Predictions of a model fitted to DFT for real and hypothetical materials:

ML-r2SCAN+U predicts that LiPbWF8 [I-4] has a ΔE$_{f}$ of -2.81 eV/atom.

ML-RPBE gives a (10$\bar{1}$0) slab of Mn$_{9}$O$_{3}$B$_{5}$ [P$\bar{6}$2m] a ΔE_H (RPBE) of -0.55 eV.

ML-DFT (r2SCAN) predicts that AgHfO(AsO$_{4}$) [Pnma] has a ΔE$_{f}$ of -2.05 eV/atom.

an ML model of a learned potential gives amorphous Ge$_{0.57}$Al$_{0.43}$O$_{x}$N$_{y}$ (N/(N+O) = 0.36) a mass density of 3.63 g/cc.